Machine-learning estimates, not calculations

Calculations on a complex of P at an O site and a P_Si substitution in α-quartz SiO2 with ML-estimated HSE06 (remark: shallow levels aren't counted) yield a transition level above valence band (+3/+2) of 0.35 eV.
With ML-HSE06, we obtain for interstitial H with Na at a site normally held by Ga as its nearest neighbour in wurtzite GaN (remark: shallow levels aren't counted) a transition level above valence band (+1/0) of 0.19 eV.
Calculations on Li at an interstitial site adjacent to interstitial Li in germanium with ML-predicted HSE06 yield a reaction energy gain for Li_i(+1) + Li_i(+1) → Li_i–Li_i(+2) of -0.24 eV.
With estimated HSE06, we obtain for Sr on Al's site next to interstitial F in θ-Al2O3 (C2/m) a defect-pair binding energy for Sr_Al(-1) + F_i(0) → Sr_Al–F_i(-1) of 0.94 eV.
With estimated HSE06, we obtain for the C_O-Na_Zr complex in monoclinic ZrO2 (P21/c) (remark: shallow levels aren't counted) a transition level above valence band (-2/-3) of 3.88 eV.
Calculations on Te replacing an O atom paired with interstitial H in bixbyite Y2O3 with ML-estimated HSE06 (remark: shallow levels aren't counted) yield a (+1/-1) level measured from the valence band maximum of 3.54 eV.
With estimated HSE06, we obtain for a nearest-neighbor pair of a H interstitial and Zr replacing a Mg atom in rock-salt MgO (remark: shallow levels aren't counted) a location of ε(0/-1) above the valence band edge of 6.26 eV.
With surrogate HSE06, we obtain for the Si-on-O substitution directly beside the La-on-Hf substitution in monoclinic HfO2 (remark: shallow levels aren't counted) a ε(0/-1) − E_V of 3.18 eV.
Calculations on Mn_C–V_C pair carrying total charge 0 in SiC (F-43m) (3C) with ML-r2SCAN yield a kinetic barrier to long-range diffusion of 5.31 eV.
Calculations on Si in place of one C atom beside Sb substituting for C in cubic diamond (C) with estimated HSE06 (remark: shallow levels aren't counted) yield a transition level above valence band (+1/-1) of 5.03 eV.
Calculations on migration of interstitial nitrogen in Si (Fd-3m) (diamond-cubic, charge 0) with ML-predicted r2SCAN yield a migration enthalpy of 0.95 eV.
With ML-estimated HSE06, we obtain for migration of interstitial As in Ga2O3 (C2/m) (β-phase, charge -1) a migration barrier of 0.53 eV.
With ML-estimated HSE06, we obtain for a single Ca atom replacing B adjacent to one As atom in place of a host N atom in cubic BN (remark: shallow levels aren't counted) a (+3/+2) level measured from the valence band maximum of 0.63 eV.
Calculations on B on Zn's site next to Se on O's site in wurtzite ZnO (P63mc) with ML-estimated HSE06 yield a binding energy with the Fermi level at the valence band's top of 0.16 eV.
With estimated HSE06, we obtain for the 1NN complex of a single B atom replacing Ge with substitutional Hf on the Ge site in alpha-quartz GeO2 a reaction energy gain for B_Ge(0) + Hf_Ge(0) → B_Ge–Hf_Ge(0) of 0.54 eV.